Approximate values from a learned model (not first-principles results)

Crystal  Functional  Remark  n-type Schottky barrier [eV]
ML titanium trisulfide supported on scandium(0001)  ML-r²SCAN+rVV10 with HSE06 band edges  this method failed a lab check  -0.05
ML arsenene supported on molybdenum(111)  ML-r²SCAN+rVV10 with HSE06 band edges  this method failed a lab check  1.10
ML tin monosulfide supported on cadmium(0001)  ML-r²SCAN+rVV10 with HSE06 band edges  this method failed a lab check  0.73
ML antimonene supported on tantalum nitride (100)  ML-r²SCAN+rVV10 with HSE06 band edges  this method failed a lab check  0.77